Formula; Space group; Theory; Result
ordered Zn2.5Cd2.5I0.5Br10.5; C2; ML-r²SCANh; high-frequency dielectric constant 3.37
Bi3BO6; Pnma; ML-HSE06; high-frequency dielectric constant 5.23
CsNiCrF6; P-31c; ML-r²SCAN+U and HSE06; high-frequency dielectric constant 2.16
Ta2VCu9Te4Se8; Cc; ML-HSE06; high-frequency dielectric constant 7.29
Sr3CuIrO6; C2/c; ML-HSE06; high-frequency dielectric constant 4.46
PtIn6Ga2O8; Fm-3m; ML-r2SCAN; high-frequency dielectric constant 6.75
Hg7Zn8SnS16; P1; ML-r2SCAN; r2SCAN high-frequency relative permittivity 7.45
Zn3Ga6Ge4O20; P21/c; ML-HSE06; high-frequency dielectric constant 3.25
CsClF4; P31m; ML-HSE06; high-frequency dielectric constant 2.22
CoRh2O4; Fd-3m; ML-r²SCAN+U and HSE06; high-frequency dielectric constant 6.26
Na2GeO3; Cmc21; ML-r2SCAN; high-frequency dielectric constant 2.60
YB3O6; Cccm; ML-r2SCAN; high-frequency dielectric constant 3.06
Ba2Cs2TeSeF2; P4mm; ML-r2SCAN; high-frequency dielectric constant 3.70
Ba2Sm2TmFe5O14; Amm2; ML-HSE06; high-frequency dielectric constant 4.98
Ba3Th6Se5S10; I4/mmm; ML-HSE06; high-frequency dielectric constant 6.32
Ba2HfO4; Pnnm; ML-HSE06; high-frequency dielectric constant 3.84
Cu(NO3)2; P41212; ML-r²SCAN+U and HSE06; high-frequency dielectric constant 2.66
Ca2CdWO6; P21/c; ML-r²SCAN+U and HSE06; high-frequency dielectric constant 4.16
SrHf6Zn3O16; P2/c; ML-r2SCAN; high-frequency dielectric constant 4.11
Th2N2Se; P-3m1; ML-HSE06; high-frequency dielectric constant 7.17
CsTiOF3; P-1; ML-r²SCANh; high-frequency dielectric constant 2.54
Ba2SrCo3F12; P23; ML-r2SCAN; high-frequency dielectric constant 2.55
Sr2CoCrO6; Fm-3m; ML-r2SCAN; high-frequency dielectric constant 10.6
Ho3TaO7; P-1; ML-HSE06; high-frequency dielectric constant 4.03